# Properties predicted by machine learning for possibly hypothetical materials

## Ca4 N4 Ti1 (space group P-1), substitutional holmium impurity at the calcium site, in the growth that favours it most
ML-r2SCAN with HSE06 band edges results
remark: further charges may be stable
E<sub>form</sub> (E<sub>F</sub> at midgap): -0.53 eV

## Cd(0001) on LaInO3(010) (orthorhombic perovskite structure)
ML-r2SCAN+rVV10 with HSE06 band edges results
Schottky barrier to the conduction band: 1.60 eV

## glassy Ge–Sb–Se (15 at.% Ge, 43 at.% Sb and 42 at.% Se)
ML-r2SCAN with HSE06's shift results
remark: a learned potential made the glass; this method failed a lab check
predicted Tauc band gap: 0.63 eV

## GaAs0.1875Sb0.8125/AlAs0.375Sb0.625 on AlSb(110)
ML-HSE06 + SOC results
remark: this method failed a lab check
conduction band discontinuity ΔE<sub>c</sub> (positive if higher in AlAs<sub>0.375</sub>Sb<sub>0.625</sub>): 0.63 eV

## glassy SiAlTaO<sub>x</sub> (Si:Al:Ta = 75:21:4)
ML-r²SCAN results
remark: a learned potential made the glass
formation energy: -2.94 eV atom⁻¹

## C2 Cr1 K1 O6 (space group R-3)
ML-r2SCAN+U results
electron effective mass m*: 4.1 m₀

## Ca2 Mn1 P2 (space group Ibam)
ML-r²SCAN results
electron effective mass m*: 0.74 m₀

## Ce6B2C3Br3 (space group P2/m), (001) surface
ML-r²SCAN results
surface energy: 0.42 J m-2

## Ba1 Ca1 Ni1 Zn1 (space group R3m)
ML-r2SCAN+rVV10 results
B<sub>0</sub>: 24.5 GPa

## Al<sub>2</sub>O<sub>3</sub>–crystalline CdNi interface
ML-r²SCAN results
remark: a learned potential made the glass; this method failed a lab check
effective metal work function: 4.26 eV

## Mg8Al16Ge8Sb31P (space group Cm), (221) surface
ML-r²SCAN results
surface energy: 0.62 J m-2

## H<sub>11</sub>C<sub>6</sub>ClOF<sub>3</sub> (space group P2<sub>1</sub>/c)
ML-r2SCAN+rVV10 results
electron effective mass m*: 5.5 m₀

## Ta2O5 (space group P21/m)
ML-r2SCAN+rVV10 results
electron effective mass m*: 1.09 m₀

## LaMn6As4 (space group P-6m2)
ML-r²SCAN results
modulus of rigidity (G): 46.2 GPa

## Bi14 O36 Te5 (space group C2), substitutional nitrogen impurity at the oxygen site
ML-r2SCAN with HSE06 band edges results
remark: further charges may be stable
(0/-1) level relative to the valence band maximum: 1.14 eV

## ordered CaSn<sub>0.5</sub>Ge<sub>0.5</sub>Te<sub>2</sub> (space group Cmmm)
ML-r2SCAN+rVV10 results
enthalpy of formation: -0.99 eV atom⁻¹

## Na1 S3 Ta1 (space group Cmcm), neutral sodium-site vacancy, Na-rich
ML-r²SCAN results
E<sub>f</sub>: 2.97 eV

## Bi2 O1 S2 (space group P4/nmm), hydrogen interstitial defect
an ML model of the study of a defect (r2SCAN+rVV10, against HSE06's band edges) results
remark: further charges may be stable
defect formation energy at mid-gap under the most favorable growth conditions: 0.53 eV

## Ca3 Mo1 O6 (space group R3), (11-20) facet
ML-r²SCAN results
ionization energy: 5.40 eV

## Fm-3m BaO(100) on F-43m SiGe(110)
ML-r2SCAN+rVV10 results
remark: this method failed a lab check
interface separation energy: 0.80 J m-2

## Fr1 N2 Ta1 (space group I-42d)
ML-r²SCAN results
static ε<sub>r</sub>: 15.2

## glassy W–Cu–Si–H (42 at.% W, 14 at.% Cu, 23 at.% Si and 21 at.% H, mass density 1.980 g cm⁻³)
ML-r2SCAN+rVV10 results
remark: a learned potential made the glass
elastic modulus: 157 GPa

## Ba1 Cu1 Ni13 P6 Sb4 Sr2 (space group R3)
ML-r²SCAN results
B<sub>0</sub>: 103 GPa

## Cl5 I14 Ta1 Xe7 (space group P4/mmm)
ML-r2SCAN+rVV10 results
enthalpy of formation: -0.30 eV atom⁻¹

## DyN6Sn6 (space group P6/mmm), (10-11) surface
ML-r²SCAN results
workfunction: 4.40 eV

## glassy Zr-Sc-Si-Hf-O-N (cation ratio Zr:Sc:Si:Hf = 48:39:10:3, N/(N+O) = 0.28)
ML-r²SCAN results
remark: a learned potential made the glass
ε<sub>s</sub>: 23.3

## glassy SiLaO<sub>x</sub> (Si:La = 51:49)
ML-r2SCAN+rVV10 results
remark: a learned potential made the glass
formation energy: -3.43 eV atom⁻¹

## BiAlTe3 (space group R3m), Bi on Te's site
ML-DD-RSH-CAM results
remark: further charges may be stable
(0/-1) level relative to the valence band maximum: 0.01 eV

## magnesium tetrafluoroborate (space group P-3m1)
ML-r2SCAN+rVV10, averaged at 300 K results
mean hole effective mass m<sub>h</sub>*: 10.5 m₀

## IrGa in contact with Cd<sub>2</sub>SeTe(110)
ML-r²SCAN results
interfacial energy: 0.77 J m-2

## CaMg3ZrN4 (space group I41/a), Se on N's site
ML-HSE results
remark: further charges may be stable
(+1/0) level relative to the valence band maximum: 2.91 eV

## lead pyroarsenate (space group C2), (11-1) facet
ML-r²SCAN results
surface energy: 0.38 J m-2